# A fitted model's guesses for known or invented materials (not first-principles results)

Task: estimate the ML-r2SCAN result for the dilute limit of Bi doping in elemental silver (Ag).
Answer: solution energy E_sol (elemental solute reference) 0.58 eV

Task: estimate the ML-PBEsol result for rhombohedral PuB₂C [R-3m, rhombohedral].
Answer: K0 187 GPa

Task: estimate the ML-r2SCAN+rVV10 result for SiO₂–ZrO₂–Al₂O₃ glass (72 mol% SiO₂, 20.4 mol% ZrO₂, 7.5 mol% Al₂O₃) (remark: a learned potential made the glass).
Answer: ΔE_form -3.10 eV atom⁻¹

Q: What does ML-r2SCAN give for the tetragonal Ni₂NbAs₂ (103) surface [I4/mmm, tetragonal]?
A: The vacuum work function is 4.54 eV.

Task: estimate the ML-r2SCAN+U result for orthorhombic V₄CdMg₃O₁₆ [Cmmm, orthorhombic].
Answer: K0 96 GPa

Task: estimate the ML-r2SCAN result for tetragonal GaInHfSc [P4mm, tetragonal].
Answer: plasma frequency ωp 4.26 eV

Task: estimate the ML-r2SCAN result for amorphous SiO₂/HfO₂ with a mixed-oxide dipole layer (50% Ba, 50% B) (remark: a learned potential made the glass; this method failed a lab check; the HfO2 is largely crystalline).
Answer: threshold voltage shift -0.967 V

Task: estimate the ML-G0W0 with spin-orbit coupling result for triclinic AgGaInLiSe₄ [P1, triclinic].
Answer: estimated electronic band gap 2.30 eV

Q: What does ML-r2SCAN+rVV10 give for bilayer Ni2AsTe2 (remark: this method failed a lab check)?
A: The interlayer separation energy is 0.379 J/m2.

Task: estimate the ML-r2SCAN+rVV10 result for amorphous Ti55Pb45 oxide (remark: a learned potential made the glass).
Answer: ΔE_form -2.61 eV atom⁻¹

Task: estimate the ML-r2SCAN+rVV10 result for the tetragonal Bi₃Ti₂Hf₄N₃ (110) surface [I4/mmm, tetragonal].
Answer: vacuum work function 3.83 eV

Q: What does ML-r2SCAN give for the hexagonal BiSn₂Zr₅ (0001) surface [P-6m2, hexagonal]?
A: The vacuum work function is 3.48 eV.

Q: What does ML-r2SCAN give for the orthorhombic CoFe₅ (131) surface [Cmmm, orthorhombic]?
A: The vacuum work function is 4.85 eV.

Q: What does ML-r2SCAN give for Mg3Ta3Ni2Rh [Pmma]?
A: The plasma frequency ωp is 3.22 eV.

Q: What does ML-r2SCAN+rVV10 give for tetragonal TlCsI₄ [I4/mmm, tetragonal]?
A: The mh is 1.12 m_e.

Task: estimate the ML-r2SCAN result for the dilute limit of Al doping in copper (Cu).
Answer: solution energy E_sol (elemental solute reference) -0.76 eV

Q: What does an ML model of the study of a defect (r2SCAN+rVV10, against HSE06's band edges) give for a H interstitial in monoclinic SiSeS [P2₁/c, monoclinic] (remark: further charges may be stable)?
A: The ΔHf of the defect at EF = E_VBM + Eg/2 in its most favorable growth limit is 1.84 eV.

Q: What does ML-r2SCAN give for orthorhombic TiHfSc [Cmcm, orthorhombic]?
A: The estimated electronic band gap is 0.00 eV.

Task: estimate the ML-r2SCAN result for rhombohedral PaTh₃C₄ [R-3m, rhombohedral].
Answer: heat of formation -0.44 eV atom⁻¹

Q: What does ML-r2SCAN give for tetragonal In₄GaW₃La₂ [P-4m2, tetragonal]?
A: The plasma frequency ωp is 2.84 eV.

Task: estimate the ML-PBEsol + SOC result for Zr3RuCu [Cmcm].
Answer: electrical resistivity at 300 K 59 micro-ohm cm

Task: estimate the ML-r2SCAN+rVV10 with HSE06 band edges result for interstitial Sr in monoclinic Sr₅BaS₆ [C2/m, monoclinic] (at the chemical potential limit most favorable to the defect) (remark: further charges may be stable).
Answer: formation energy ΔEf with the Fermi level at the center of the bandgap 1.57 eV

Q: What does ML-r2SCAN+rVV10 with HSE06 band edges give for the Pt(100) [Fm-3m]/Ca₃VN₃(100) [Cmcm] interface (remark: this method failed a lab check)?
A: The n-type SBH is 1.45 eV.

Task: estimate the ML-r2SCAN+rVV10 result for K2VSe3 [Cmcm].
Answer: shear modulus 11.1 GPa

Q: What does ML-r2SCAN give for a neutral B vacancy in Hf5Zr10B12 [P3m1] (B-rich)?
A: The E_form is 2.50 eV.

Task: estimate the ML-r2SCAN result for the (010) surface of WC [Pnma].
Answer: E_surf 3.55 J/m2

Task: estimate the ML-r2SCAN result for cubic GaRuCoSi [F-43m, cubic].
Answer: plasma frequency ωp 4.54 eV

Q: What does ML-r2SCAN+rVV10 give for the Pd(001)/Ti-terminated CaTiO₃(010) (orthorhombic perovskite type) interface (remark: this method failed a lab check)?
A: The work of separation (WoS) is 1.44 J/m2.

Q: What does ML-r2SCAN+rVV10 give for K6SrTl4I12 [I4/mmm] (temperature: 300)?
A: The isotropic average of the lattice thermal conductivity tensor at room temperature without isotopic disorder (phonon Boltzmann equation, r2SCAN meta-GGA) is 0.44 W/(m K).

Q: What does ML-r2SCAN give for a dilute Bi solute in Nb [Im-3m]?
A: The solution energy E_sol (elemental solute reference) is -0.11 eV.

Q: What does ML-r2SCAN with HSE06 band edges give for a S-for-O substitution in triclinic WLi₄O₅ [P-1, triclinic] (at the chemical potential limit most favorable to the defect) (remark: further charges may be stable)?
A: The formation energy ΔEf with the Fermi level at the center of the bandgap is 1.61 eV.

Task: estimate the ML-r2SCAN+rVV10 result for amorphous B48Si44Al8 oxide (remark: a learned potential made the glass).
Answer: ΔE_form -2.78 eV atom⁻¹